Within ML-r2SCAN meta-GGA, a-Zr0.83La0.12Sc0.05O1.915 (remark: a learned potential made the glass) is found to have a static dielectric constant of 24.1.

a-Zn0.62Ba0.38O was studied in ML-r2SCAN meta-GGA (remark: a learned potential made the glass), where its static dielectric constant equals 14.2.

amorphous La54Cr19Al19Sr8 oxide was studied in ML-r2SCAN meta-GGA (remark: a learned potential made the glass), where its static dielectric constant equals 18.8.

a-W0.5Zr0.27B0.23O2.385 was studied in ML-r2SCAN meta-GGA (remark: a learned potential made the glass), where its static dielectric constant equals 10.3.

a-HfLaSiOxNy (Hf:La:Si = 67:24:9, O:N = 50:50) was studied in ML-r2SCAN meta-GGA (remark: a learned potential made the glass), where its static dielectric constant equals 23.5.

Within ML-r2SCAN meta-GGA, a-Hf0.58Ta0.18Bi0.12Zr0.12O2.03 (remark: a learned potential made the glass) is found to have a static dielectric constant of 20.9.

amorphous Si44Al31B25 oxide was studied in ML-r2SCAN meta-GGA (remark: a learned potential made the glass), where its static dielectric constant equals 4.60.

Within ML-r2SCAN meta-GGA, a-HfYOxNy (Hf:Y = 83:17, O:N = 50:50) (remark: a learned potential made the glass) is found to have a static dielectric constant of 24.1.

a-Ca0.39Al0.28B0.22W0.11O1.47 was studied in ML-r2SCAN meta-GGA (remark: a learned potential made the glass), where its static dielectric constant equals 9.5.

Within ML-r2SCAN meta-GGA, a-B18S20Te62 (remark: a learned potential made the glass) is found to have a static dielectric constant of 21.5.

amorphous Ta60Si36Ti4 oxide was studied in ML-r2SCAN meta-GGA (remark: a learned potential made the glass), where its static dielectric constant equals 11.2.

amorphous Y52Si32N16 oxynitride with 39% N was studied in ML-r2SCAN meta-GGA (remark: a learned potential made the glass), where its static dielectric constant equals 16.2.

Within ML-r2SCAN meta-GGA, amorphous Ge82Si13Al5 oxynitride with 50% N (remark: a learned potential made the glass) is found to have a static dielectric constant of 9.4.

amorphous In66Si25Ga9 oxide was studied in ML-r2SCAN meta-GGA (remark: a learned potential made the glass), where its static dielectric constant equals 12.4.

a-Al0.52Hf0.27La0.21O1.635 was studied in ML-r2SCAN meta-GGA (remark: a learned potential made the glass), where its static dielectric constant equals 15.0.

Within ML-r2SCAN meta-GGA, amorphous P5S82Se13 (remark: a learned potential made the glass) is found to have a static dielectric constant of 5.06.